Surrogate-model predictions for materials that may not exist (not calculations)

With ML-DFT (PBEsol), we obtain for Ta7NbFeNi7Ru8 (Pnma) a predicted energy gap of 0.00 eV.